## LiVAsO4 [Pmm2]
ML-r2SCAN+U results
energy offset of the next same-spin conduction band: 0.1 eV

## Rb₂RuF₇ [C2/c, #15]
ML-r²SCAN results
energy offset of the next same-spin conduction band: 0.0 eV

## Rb₂NpF₆ [P3̄m1, #164]
ML-r²SCAN results
energy offset of the next same-spin conduction band: 0.0 eV

## EuGaF₆ [R3̄, #148]
ML-r2SCAN+U results
energy offset of the next same-spin conduction band: 4.0 eV

## Ba₃CuRu₂O₉ [P6₃/mmc, #194]
ML-r2SCAN+U results
energy offset of the next same-spin conduction band: 0.0 eV

## CsKFe₂Se₄ [C2, #5]
ML-r2SCAN+rVV10 results
energy offset of the next same-spin conduction band: 0.1 eV

## La3Gd3PI6O6 [R-3]
ML-r²SCAN results
energy offset of the next same-spin conduction band: 0.1 eV

## Fe₇Ge₅O₁₈ [P1, #1]
ML-r2SCAN+U results
energy offset of the next same-spin conduction band: 0.0 eV

## Zn3NpN4 [Pmmn]
ML-r²SCAN results
energy offset of the next same-spin conduction band: 0.0 eV

## Mn₂Tl₃V₂In₃Cl₂₀ [C2/c, #15]
ML-r2SCAN+U+rVV10 results
energy offset of the next same-spin conduction band: 0.0 eV

## ZnRh2RuO6 [R3]
ML-r²SCAN results
energy offset of the next same-spin conduction band: 0.1 eV

## RbNaRuCl₆ [P312, #149]
ML-r2SCAN+rVV10 results
energy offset of the next same-spin conduction band: 0.0 eV

## NaCuCoF₆ [P312, #149]
ML-r²SCAN results
energy offset of the next same-spin conduction band: 0.1 eV

## cobalt hydroxide [C2/m, #12]
ML-r2SCAN+U results
energy offset of the next same-spin conduction band: 0.5 eV

## MnO₂F₂ [P3̄m1, #164]
ML-r2SCAN+rVV10 results
energy offset of the next same-spin conduction band: 0.0 eV

## KPuNbO6 [Imma]
ML-r²SCAN results
energy offset of the next same-spin conduction band: 0.0 eV

## CsV₄Se₈N₂₄Cl [I4, #79]
ML-r2SCAN+U results
energy offset of the next same-spin conduction band: 0.0 eV

## BaCrSn₂F₈ [P1̄, #2]
ML-r2SCAN+U+rVV10 results
energy offset of the next same-spin conduction band: 0.5 eV

## MgNiF₅ [C2/c, #15]
ML-r2SCAN+U+rVV10 results
energy offset of the next same-spin conduction band: 1.0 eV

## TiVO₃ [Pmmn, #59]
ML-r2SCAN+U results
energy offset of the next same-spin conduction band: 0.0 eV

## RbIrF₅ [C2/c, #15]
ML-r²SCAN results
energy offset of the next same-spin conduction band: 0.4 eV

## Ba₂LaCu₂GaO₇ [Ima2, #46]
ML-r²SCAN results
energy offset of the next same-spin conduction band: 0.0 eV

## EuLu₂Se₄ [Pnma, #62]
ML-r2SCAN+rVV10 results
energy offset of the next same-spin conduction band: 0.2 eV

## CaCuZn₁₄O₁₆ [Pmmm, #47]
ML-r²SCAN results
energy offset of the next same-spin conduction band: 1.4 eV

## K₄Al₃PuS₈ [R3̄m, #166]
ML-r2SCAN+rVV10 results
energy offset of the next same-spin conduction band: 0.0 eV

## CrTiVS₄ [Cm, #8]
ML-r²SCAN results
energy offset of the next same-spin conduction band: 0.1 eV

## Mn₃HgCl₈ [R3̄m, #166]
ML-r2SCAN+U+rVV10 results
energy offset of the next same-spin conduction band: 1.0 eV

## Sr2CoAsO6 [P21/c]
ML-r2SCAN+U results
energy offset of the next same-spin conduction band: 0.0 eV

## La₂CdCoO₆ [R3̄, #148]
ML-r2SCAN+U results
energy offset of the next same-spin conduction band: 0.3 eV

## C3F4FeO5 [Pc]
ML-r2SCAN+U+rVV10 results
energy offset of the next same-spin conduction band: 0.0 eV

## Na₂MnNi(CN)₆ [Fm3̄m, #225]
ML-r²SCAN results
energy offset of the next same-spin conduction band: 0.0 eV

## UCl₂F [P4₂/m, #84]
ML-r2SCAN+rVV10 results
energy offset of the next same-spin conduction band: 0.0 eV